Properties predicted by machine learning for real and hypothetical materials.

We ran ML-r2SCAN+rVV10 with HSE06 band edges on NaI(100) contacted by LaH₂(110), fit 2 (remark: this method failed a lab check) and found that its φ_Bp is 3.94 eV.
We ran ML-r2SCAN+rVV10 with HSE06 band edges on CuAlSe₂(110) contacted by Th(111) (remark: this method failed a lab check) and found that its φ_Bp is 1.68 eV.
When tetragonal GeO₂(100) contacted by TaN(11-20) [P-62m] is calculated with ML-r2SCAN+rVV10 with HSE06 band edges (remark: this method failed a lab check), the φ_Bp is 3.06 eV.
We ran ML-r2SCAN+rVV10 with HSE06 band edges on P4/nmm ZrS(001) on R-3c AlF3(01-12), fit 2 (remark: this method failed a lab check) and found that its φ_Bp is 8.26 eV.
We ran ML-r2SCAN+rVV10 with HSE06 band edges on LaP(100) contacted by IrO₂(100) (remark: this method failed a lab check) and found that its φ_Bp is 0.15 eV.
When BaGeO₃(001) contacted by MoP(10-10) is calculated with ML-r2SCAN+rVV10 with HSE06 band edges (remark: this method failed a lab check), the φ_Bp is 4.07 eV.
When Ag₂BaGeS₄(001) contacted by Pt₃Ge₂(100), fit 2 is calculated with ML-r2SCAN+rVV10 with HSE06 band edges (remark: this method failed a lab check), the φ_Bp is 0.67 eV.
We ran ML-r2SCAN+rVV10 with HSE06 band edges on AgIn₅Se₈(001) contacted by tetragonal MoO₂(001) (remark: this method failed a lab check) and found that its φ_Bp is 1.38 eV.
When cubic C(110) contacted by Ti₃Al(0001) is calculated with ML-r2SCAN+rVV10 with HSE06 band edges (remark: this method failed a lab check), the φ_Bp is 1.06 eV.
We ran ML-r2SCAN+rVV10 with HSE06 band edges on CuGaTe₂(110) contacted by TiAlN₂(001) [rock salt (100)] (remark: this method failed a lab check) and found that its φ_Bp is 0.36 eV.
We ran ML-r2SCAN+rVV10 with HSE06 band edges on Ca₃VN₃(100) contacted by MgAu(100) (remark: this method failed a lab check) and found that its φ_Bp is 0.89 eV.
When ZnSe(110) contacted by Ta₅Si₃(110) is calculated with ML-r2SCAN+rVV10 with HSE06 band edges (remark: this method failed a lab check), the φ_Bp is 1.74 eV.